formula, symmetry, case, functional, remark, result
rhombohedral GaFe3O6, #148, -, ML-DFT (r2SCAN), -, "average lattice thermal conductivity κL at room temperature without isotope scattering (Boltzmann transport equation, r2SCAN) 9.5 W/m-K"
tetragonal Fr2AsOF5, #107, point defect Se(O), ML-r²SCAN with HSE06 band edges, further charges may be stable, donor level (+/0) above Ev 1.72 eV
orthorhombic CdMgTe2, #31, point defect Ge(Mg), ML-r²SCAN+rVV10 with HSE06 band edges, further charges may be stable, acceptor level (0/-) above Ev 2.13 eV
monoclinic V2MnMgO8, #12, -, ML-DFT (r2SCAN), -, εs 11.8
trigonal Sn3Ta2Si, #151, (2-1-11) slab, ML-DFT (r2SCAN), -, surface energy σ 1.22 J/m2
Ba3Bi2MgO9, Cmcm, -, ML-r²SCAN+rVV10, -, enthalpy of formation -2.22 eV atom⁻¹
Mo50Fe35B15 metallic glass, -, -, ML-DFT (r2SCAN), a learned potential made the glass, formation energy 0.17 eV atom⁻¹
orthorhombic FeAl6 (001)/antifluorite Li2O (111) stack, -, -, ML-r²SCAN+rVV10 with HSE06 band edges, this method failed a lab check, Schottky barrier Φn 2.98 eV